Surrogate-model predictions

Task: estimate the ML-estimated r2SCAN+rVV10 result for P63/mmc Cd(0001) on Fd-3m LuIr2(111).
Answer: work per unit area to separate the interface into two free surfaces 2.6 J m-2

Q: What does ML-estimated r2SCAN+rVV10 give for Te(10-10) [P3121] with a CoSi2(110) [Fm-3m] overlayer (remark: this method failed a lab check: work of separation)?
A: The work per unit area to separate the interface into two free surfaces is 1.1 J m-2.

Task: estimate the ML-estimated r2SCAN+rVV10 result for P21/c LaVO4(001) on F-43m InSb(110).
Answer: work per unit area to separate the interface into two free surfaces 0.5 J m-2

Q: What does ML-estimated r2SCAN+rVV10 give for Pm-3m NbIr3(110) on Fm-3m LiH(100) (remark: this method failed a lab check: work of separation)?
A: The work per unit area to separate the interface into two free surfaces is 2.8 J m-2.

Q: What does ML-estimated r2SCAN+rVV10 give for ZrH2(101) [I4/mmm] with a Zr(10-11) [P63/mmc] overlayer?
A: The work per unit area to separate the interface into two free surfaces is 2.9 J m-2.

Task: estimate the ML-estimated r2SCAN+rVV10 result for ZrC(100) [Fm-3m] with a Ta(110) [Im-3m] overlayer.
Answer: work per unit area to separate the interface into two free surfaces 3.6 J m-2

Task: estimate the ML-estimated r2SCAN+rVV10 result for TiGe2(111) [Fddd] with an InTe(111) [Fm-3m] overlayer.
Answer: work per unit area to separate the interface into two free surfaces 1 J m-2

Task: estimate the ML-estimated r2SCAN+rVV10 result for Sc2C(01-11) [P-3m1] with a ScS(100) [Fm-3m] overlayer.
Answer: work per unit area to separate the interface into two free surfaces 1.1 J m-2

Task: estimate the ML-estimated r2SCAN+rVV10 result for SrZnF4(001) [I41/a] with a Cs2S(100) [Pnma] overlayer.
Answer: work per unit area to separate the interface into two free surfaces 0.3 J m-2

Task: estimate the ML-estimated r2SCAN+rVV10 result for Cmcm ZrSi2(021) on P63/mmc Os(10-11).
Answer: work per unit area to separate the interface into two free surfaces 5 J m-2

Q: What does ML-estimated r2SCAN+rVV10 give for GeO2(110) [P42/mnm] with a Cs2GeF6(110) [Fm-3m] overlayer?
A: The work per unit area to separate the interface into two free surfaces is 0.4 J m-2.

Q: What does ML-estimated r2SCAN+rVV10 give for Cmcm ZrSi(111) on Fm-3m Rh(100)?
A: The work per unit area to separate the interface into two free surfaces is 5.1 J m-2.

Q: What does ML-estimated r2SCAN+rVV10 give for Ag2F(01-11) [P-3m1] with a Lu(10-11) [P63/mmc] overlayer?
A: The work per unit area to separate the interface into two free surfaces is 4.4 J m-2.

Q: What does ML-estimated r2SCAN+rVV10 give for AgGaTe2(110) [I-42d] with a Pd2Si(11-21) [P-62m] overlayer (remark: this method failed a lab check: work of separation)?
A: The work per unit area to separate the interface into two free surfaces is 1.1 J m-2.

Task: estimate the ML-estimated r2SCAN+rVV10 result for AuBr(001) [P42/ncm] with a TiSb2(110) [I4/mcm] overlayer (remark: this method failed a lab check: work of separation).
Answer: work per unit area to separate the interface into two free surfaces 1 J m-2

Q: What does ML-estimated r2SCAN+rVV10 give for I4/mmm TiAl3(001) on I4/mmm ZrH2(112)?
A: The work per unit area to separate the interface into two free surfaces is 2.5 J m-2.

Q: What does ML-estimated r2SCAN+rVV10 give for RbCaF3(100) [Pm-3m] with a Ti4O5(100) [I4/m] overlayer (remark: this method failed a lab check: work of separation)?
A: The work per unit area to separate the interface into two free surfaces is 1 J m-2.

Q: What does ML-estimated r2SCAN+rVV10 give for Fddd Ag2SO4(011) on F-43m ZnSe(110)?
A: The work per unit area to separate the interface into two free surfaces is 0.9 J m-2.

Q: What does ML-estimated r2SCAN+rVV10 give for NdS2(010) [P21/c] with a TiIr3(100) [Pm-3m] overlayer (remark: this method failed a lab check: work of separation)?
A: The work per unit area to separate the interface into two free surfaces is 2.5 J m-2.

Q: What does ML-estimated r2SCAN+rVV10 give for FePd(001) [P4/mmm] with a W2C(010) [Pbcn] overlayer?
A: The work per unit area to separate the interface into two free surfaces is 5.1 J m-2.

Task: estimate the ML-estimated r2SCAN+rVV10 result for Pt(111) on YAlO3(001) (orthorhombic perovskite structure) (remark: this method failed a lab check: a work of adhesion's change between two substrates).
Answer: reversible work per unit area to separate the interface into two free surfaces 1.5 J m-2

Q: What does ML-estimated r2SCAN+rVV10 give for CrB4(100) [Pnnm] with a NbN(10-11) [P-6m2] overlayer?
A: The work per unit area to separate the interface into two free surfaces is 4.6 J m-2.

Task: estimate the ML-estimated r2SCAN+rVV10 result for AlInP2(112) [P-4m2] [zincblende (110)] with a ZnSe(110) [F-43m] overlayer.
Answer: work per unit area to separate the interface into two free surfaces 1.5 J m-2

Q: What does ML-estimated r2SCAN+rVV10 give for Ca3SnO(100) [Pm-3m] with a TiAl3(101) [I4/mmm] overlayer (remark: this method failed a lab check: work of separation)?
A: The work per unit area to separate the interface into two free surfaces is 1.2 J m-2.